Estimates for ideal, clean interfaces

Ir(111)/MoN(0001) (δ-MoN structure) interface
functional: surrogate r2SCAN+rVV10
remark: this method has passed no lab check, and failed one on pairs that react
ideal work of separation (W$_{sep}$): 3.3 J/m2

Cu(100) grown on ZrGe(001)
functional: surrogate r2SCAN+rVV10
separation work: 2.5 J/m2

Cu$_2$HgSiS$_4$(010) grown on Xe(111)
functional: surrogate r2SCAN+rVV10
separation work: 0.2 J/m2

RuB$_2$(110) grown on Mo$_3$Si(110)
functional: surrogate r2SCAN+rVV10
separation work: 4.8 J/m2